This document contains no calculations or measurements, only machine-learned estimates of what each named method would give. Some random noise has been added.

Here the pair dissociation energy (energy needed to split the neutral pair into isolated neutral defects) for the first-neighbour pair formed by a single Mn adatom and a single Zn adatom in monolayer MoSe2 is given by ML-HSE06 as 1.6 eV.
ML-r2SCAN relaxed film-substrate work of separation for CuPd(110) bonded to monoclinic tungsten trioxide-type WO3(010) with 1.1e15 atoms/cm² of C in between (remark: not checked against measurements): about 0.7 J/m².
At the ML-r2SCAN level, the bulk-to-interface segregation energy for an interstitial C atom located at the SiGe(001)/TaC boundary (remark: an idealized interface) is -3.03 eV.
[ML-r2SCAN] The segregation energy (best interface site versus semiconductor bulk, negative values favour pile-up) for an extra B atom between lattice sites at the Si(001) face beneath a layer of Mg (hcp) (remark: an idealized interface) is about -2.3 eV.
Modelling the nearest-neighbour pair of one Cl atom in an interstitial position and interstitial Ag in LaAlO3 with ML-HSE06, one finds that the binding energy (energy released when two neutral defects form a neutral pair) is 4.4 eV.
Method: ML-r2SCAN; property: interfacial segregation energy; structure: an interstitial Ag atom at the interface that Ge(110) forms with VGe2 (remark: an idealized interface); value: -2.15 eV.
Checked the ML-r2SCAN dopant segregation energy (positive if the dopant prefers the semiconductor interior to every interface site) for B substituting for Si at the interface between Yb and Si(111) (remark: an idealized interface) and got -0.7 eV.
Evaluating the pair stabilization energy (energy saved by combining two neutral defects into a neutral complex) for the V_Ge defect immediately neighbouring Bi at a site normally held by Ge in SiGe (F-43m) with ML-HSE06 gives 1.84 eV.
For the HfSi2/SiGe(001) interface with the Zn_i defect (remark: an idealized interface), the ML-r2SCAN segregation energy (final minus initial energy as the dopant leaves the semiconductor interior for the best interface site) is -1.92 eV.
In the ML-HSE06 description of SiGe (F-43m) containing one Bi atom in place of a host Si atom and W at an interstitial site as nearest neighbours, the neutral complex binding energy is -0.2 eV.
ML-HSE06 puts the binding energy (neutral pair relative to its separate neutral parts, positive if bound) for Cd on the Ge sublattice paired with Fe at an interstitial site at nearest-neighbour distance in germanium at 1.3 eV.
The ML-HSE06 result for the total neutral-cluster binding energy of a monovacancy with one Mg and one Sb substituted in its first shell in silicon is 3.9 eV.
Entry for a single H interstitial paired with substitutional N on the S site at nearest-neighbour distance in MoS2 (P63/mmc) (remark: all defects neutral): ML-HSE06 binding energy = about 3.0 eV.
Within ML-HSE06, the binding energy (cost of moving the two defects far apart, all species neutral) for the first-neighbour pair formed by an interstitial Al atom and one Zr atom in place of a host C atom in C comes to 2.18 eV.
The ML-r2SCAN result for the relaxed work of adhesion of TiAl(101) on Ti-ended Ti5Si3(10-11) (Mn5Si3 structure) with an amount of H equivalent to 0.44 ML between them (remark: not checked against measurements) is 2.49 J/m2.
Entry for substitutional vanadium on the Si site with Ga occupying one Si site as its nearest neighbour in SiC (F-43m) (remark: all defects neutral): ML-HSE06 pair binding energy = 2.4 eV.
The ML-r2SCAN prediction for the interfacial dopant segregation energy of interstitial Zr at the boundary between SiGe(110) and a film of Cd (remark: an idealized interface) is -1.9 eV.
Here the binding energy (cost of moving the two defects far apart, all species neutral) for W at an interstitial site as a nearest neighbour of Cd on the Si sublattice in SiGe, ordered as zinc blende (the real alloy is random) is given by ML-HSE06 as 1.3 eV.
